Estimates, from a fitted model

Columns: ML-estimated heat conductivity [W/(cm K)]; ML-estimated Debye temperature θ_D [K]; ML-estimated atomic volume [Å³]; ML-estimated bulk modulus B [gigapascals]
HoSb₄InO₁₃: 0.052 468 12.37 170
Cu₃NbS₃.₉₆Se₀.₀₄: 0.0389 289 20.3 43.0
La₂Zr₂O₅S₁.₄Se₀.₆: 0.0234 380 17.42 116
Si2.2Te0.8N3.71O0.22: 0.095 504 14.21 88
YRu₃: 0.139 274 16.67 182
RbPb2Cl5 (I4/mcm): 0.00468 147 28.6 18.4
CuH₂IO: 0.0108 174 16.88 20.0
In₂TeO₅: 0.0259 328 13.52 97
NbNi2H: 0.250 369 10.15 202
V₂O₂(Te₂O₅)(TeO₃)₂ (Pc, no. 7): 0.0176 308 13.98 39.4
Zn₀.₈₄Be₀.₀₄Mg₀.₁₂Se₀.₆S₀.₄: 0.0301 295 21.6 69
Sr(HO)2: 0.081 337 11.96 31.8
Cs₃In₁.₂Bi₀.₈I₆Cl₃: 0.00220 113 41.9 12.9
AlIn₃S₆: 0.0119 262 22.7 52
Li₃SiP₁₀: 0.0463 428 18.96 40.1
MgGe₀.₂Si₀.₈N₂Yb₀.₀₂O₀.₀₃: 0.126 808 11.00 175
Ba₉Nb₂Sn₅O₁₀: 0.0198 224 23.3 56
Hg0.09Zn0.91Te: 0.0298 212 28.5 48.8
AgGaTe₀.₅S₁.₅: 0.0078 223 23.2 57
Ti3.68Ge0.32: 0.076 400 17.21 111
In₁.₉Al₀.₃Cr₅.₇Se₆: 0.0114 221 20.8 45.2
FeAl₂S₄ (iron thioaluminate) (Fd3̄m, no. 227): 0.0248 413 18.43 85
Ba₀.₉₅Sr₀.₀₅TiS₃: 0.00397 291 23.0 59
WI₂ (tungsten(II) iodide): 0.0188 114 33.3 18.5